Estimated by a model fitted to DFT

compound & method & remark & work of separation [J/m²] \\
\hline
ZrB$_{2}$(10$\bar{1}$1) [P6/mmm]/ThTe(110) [Pm$\bar{3}$m] interface & ML-r2SCAN+rVV10 & - & 2.09 \\
SrTe(100) [Fm$\bar{3}$m]/SrSi$_{6}$N$_{8}$(100) [Imm2] interface & ML-r2SCAN+rVV10 & - & 1.3 \\
Mo$_{3}$Si(110) [Pm$\bar{3}$n]/Rb$_{2}$Te(110) [Fm$\bar{3}$m] interface & ML-r2SCAN+rVV10 & this method failed a lab check: work of separation & 1.04 \\
Ta$_{2}$B(101) [I4/mcm]/ScGe$_{2}$(010) [Cmcm] interface & ML-r2SCAN+rVV10 & - & 4.05 \\